## Al(111)/Fe(100) interface
ML-r2SCAN+rVV10 results
contact potential: 0.26 eV

## body-centered cubic W(110)/Mg(10-11) interface
ML-r2SCAN+rVV10 results
contact potential: 1.20 eV

## hexagonal YSi2(10-10)/Sb2Te(0001) interface, lattice match 2
ML-r2SCAN+rVV10 results
contact potential: 0.23 eV

## Cu(100)/Hf2S(10-12) interface
ML-r2SCAN+rVV10 results
contact potential: 0.62 eV